Nb incorporated on the Si sublattice in BeSiAsP (space group No. 24) was studied in ML-HSE06 (remark: further charges may be stable), where its (1+/0) level relative to the valence band maximum equals 0.4 eV.

Zr on Sc's site in La2MnScSe6 (space group P21/c) was studied in ML-r2SCAN+rVV10 with HSE06 band edges (remark: further charges may be stable), where its (1+/0) level relative to the valence band maximum equals 0.7 eV.

Vanadium incorporated on the Al sublattice in Al<sub>2</sub>Sr<sub>2</sub>O<sub>5</sub> (space group No. 46) was studied in ML-r2SCAN with HSE06 band edges (remark: further charges may be stable), where its (1+/0) level relative to the valence band maximum equals 2.4 eV.

Within ML-HSE06, F incorporated on the O sublattice in WMgO<sub>4</sub> (space group No. 12) (remark: further charges may be stable) is found to have a (1+/0) level relative to the valence band maximum of 3.9 eV.

A Sn-on-Zn antisite in wurtzstannite SnZnCu<sub>2</sub>S<sub>4</sub> was studied in ML-HSE06 (remark: further charges may be stable), where its (1+/0) level relative to the valence band maximum equals 0.6 eV.

Within ML-HSE06, a Bi vacancy defect in BiZnBa<sub>2</sub>Sb (space group No. 36) (remark: further charges may be stable) is found to have a (1+/0) level relative to the valence band maximum of 0.6 eV.

Within ML-r2SCAN+rVV10 with HSE06 band edges, interstitial H in MoTe<sub>2</sub> (space group No. 194) (remark: further charges may be stable) is found to have a (1+/0) level relative to the valence band maximum of 0.9 eV.

Within ML-HSE06, interstitial H in In<sub>4</sub>HgAs<sub>4</sub>Se (space group No. 160) (remark: further charges may be stable) is found to have a (1+/0) level relative to the valence band maximum of 0.3 eV.

S vacancy in Ca2Ti3S8 (space group C2/m) was studied in ML-HSE06 (remark: further charges may be stable), where its (1+/0) level relative to the valence band maximum equals 1.7 eV.

Within ML-HSE06, Rb on S's site in Rb2GeS3 (space group P-1) (remark: further charges may be stable) is found to have a (1+/0) level relative to the valence band maximum of 2.2 eV.

Ir incorporated on the Ca sublattice in Zn<sub>2</sub>CaAs<sub>2</sub> (space group No. 164) was studied in ML-r2SCAN with HSE06 band edges (remark: further charges may be stable), where its (1+/0) level relative to the valence band maximum equals 0.1 eV.

S incorporated on the O sublattice in InSc<sub>2</sub>Na<sub>3</sub>O<sub>6</sub> (space group No. 62) was studied in ML-HSE06 (remark: further charges may be stable), where its (1+/0) level relative to the valence band maximum equals 1.0 eV.

Within ML-HSE06, Mn incorporated on the Ga sublattice in Ga<sub>2</sub>Ca<sub>3</sub>Si<sub>3</sub>O<sub>12</sub> (space group No. 230) (remark: further charges may be stable) is found to have a (1+/0) level relative to the valence band maximum of 2.3 eV.

A Sr vacancy defect in ZrSr<sub>2</sub>O<sub>4</sub> (space group No. 14) was studied in ML-HSE06 (remark: further charges may be stable), where its (1+/0) level relative to the valence band maximum equals 0.9 eV.

Within ML-DD-RSH-CAM, the N self-interstitial in C<sub>8</sub>H<sub>9</sub>N<sub>3</sub>O<sub>2</sub> (space group No. 2) (remark: further charges may be stable) is found to have a (1+/0) level relative to the valence band maximum of 1.8 eV.

Within ML-r2SCAN with HSE06 band edges, Si incorporated on the Ga sublattice in GaSr<sub>2</sub>GeN (space group No. 11) (remark: further charges may be stable) is found to have a (1+/0) level relative to the valence band maximum of 0.5 eV.

A Bi vacancy defect in Pd<sub>4</sub>Bi<sub>8</sub>Ca<sub>3</sub>SrS<sub>18</sub>O<sub>6</sub> (space group No. 2) was studied in ML-HSE06 (remark: further charges may be stable), where its (1+/0) level relative to the valence band maximum equals 0.4 eV.

A Te-on-Rb antisite in SnRb<sub>2</sub>Te<sub>4</sub> (space group No. 14) was studied in ML-HSE06 (remark: further charges may be stable), where its (1+/0) level relative to the valence band maximum equals 0.8 eV.

Within ML-r2SCAN+rVV10 with HSE06 band edges, Fe incorporated on the Cd sublattice in HfCdAg<sub>2</sub>Te<sub>2</sub>Se<sub>2</sub> (space group No. 5) (remark: further charges may be stable) is found to have a (1+/0) level relative to the valence band maximum of 0.2 eV.

Within ML-HSE06, the Na self-interstitial in BiNaO<sub>2</sub> (space group No. 166) (remark: further charges may be stable) is found to have a (1+/0) level relative to the valence band maximum of 2.3 eV.

Within ML-r2SCAN with HSE06 band edges, Cl on O's site in Cu2O3 (space group Fdd2) (remark: further charges may be stable) is found to have a (1+/0) level relative to the valence band maximum of 1.4 eV.

An Au-on-Mg antisite in InAuMg<sub>2</sub>S<sub>4</sub> (space group No. 121) was studied in ML-HSE06 (remark: further charges may be stable), where its (1+/0) level relative to the valence band maximum equals 0.2 eV.

Within ML-DD-RSH-CAM, interstitial H in GeTe<sub>2</sub>O<sub>6</sub> (space group No. 14) (remark: further charges may be stable) is found to have a (1+/0) level relative to the valence band maximum of 4.7 eV.

F on S's site in MoSeS (space group R3m) was studied in ML-r2SCAN+rVV10 with HSE06 band edges (remark: further charges may be stable), where its (1+/0) level relative to the valence band maximum equals 0.6 eV.

Within ML-r2SCAN with HSE06 band edges, Cd on Ag's site in Ag6Mo10O33 (space group P-1) (remark: further charges may be stable) is found to have a (1+/0) level relative to the valence band maximum of 2.4 eV.

Zr on Nd's site in NdNiSb (space group F-43m) was studied in ML-r2SCAN+rVV10 with HSE06 band edges (remark: further charges may be stable; 4f levels left out), where its (1+/0) level relative to the valence band maximum equals 0.5 eV.

Zr incorporated on the Te sublattice in SnSi<sub>3</sub>Te<sub>4</sub> (space group No. 160) was studied in ML-r2SCAN with HSE06 band edges (remark: further charges may be stable), where its (1+/0) level relative to the valence band maximum equals 0.1 eV.

Within ML-r2SCAN with HSE06 band edges, H vacancy in NaSrPdH3 (space group P63/mmc) (remark: further charges may be stable) is found to have a (1+/0) level relative to the valence band maximum of 1.2 eV.

Within ML-DD-RSH-CAM, an Al-on-N antisite in Al<sub>2</sub>Sr<sub>3</sub>N<sub>4</sub> (space group No. 15) (remark: further charges may be stable) is found to have a (1+/0) level relative to the valence band maximum of 2.0 eV.

N on Si's site in KBaYSi2O7 (space group P21/c) was studied in ML-DD-RSH-CAM (remark: further charges may be stable), where its (1+/0) level relative to the valence band maximum equals 3.9 eV.

Within ML-DD-RSH-CAM, the Tl self-interstitial in CuTlO<sub>2</sub> (space group No. 63) (remark: further charges may be stable) is found to have a (1+/0) level relative to the valence band maximum of 1.8 eV.

N incorporated on the O sublattice in Zn<sub>2</sub>SiO<sub>4</sub> (space group No. 174) was studied in ML-HSE06 (remark: further charges may be stable), where its (1+/0) level relative to the valence band maximum equals 0.5 eV.